Surrogate-model predictions for possibly hypothetical materials (not calculations)

Task: estimate the ML-r²SCAN result for the La₄PdTe₃(110) surface (space group Cmmm, No. 65).
Answer: work function Φ 3.60 eV

Q: What does ML-r2SCAN+rVV10 give for the LuIr₂ (111) [Fd-3m]/KLaO₂ (10-14) [R-3m] interface, lattice match 2 (remark: this method failed a lab check)?
A: The interfacial work of separation is 1.68 J/m^2.